Surrogate-model predictions for known or invented materials.

## Ca3MgMn4 (R-3m)
ML-r²SCAN results
volume-normalized absorption cross section of a small nanosphere in water (400–700 nm): 30.8 μm²/μm³

## glassy Bi0.8Te0.2O1.6
ML-r2SCAN+rVV10 results
remark: a learned potential made the glass
average cation CN: 4.99

## tetragonal Sr2ZnGe2OS6(100) slab (P-421m, tetragonal)
ML-r²SCAN results
predicted surface bandgap E_g: 1.99 eV

## orthorhombic Ba4AsZnTe (Cmcm, orthorhombic)
ML-r2SCAN+rVV10 results
CIE L*: 59.2

## Ta2Cu3Au3Se8 (P-43m), Cu on Ta's site
ML-r2SCAN with HSE06 band edges results
remark: further charges may be stable
(+/0) thermodynamic transition level below the conduction band edge: 1.60 eV

## Sr2IrPdFe4 (P312)
ML-r²SCAN results
Young's modulus of elasticity: 75 GPa

## orthorhombic Y2NiIn3 (Pmm2, orthorhombic)
ML-r²SCAN results
total DOS at the Fermi energy: 0.561 per eV per atom

## rhombohedral C16H12ZnN8 (R3m, rhombohedral)
ML-r2SCAN+rVV10 results
F_vib(600 K): 126 meV per atom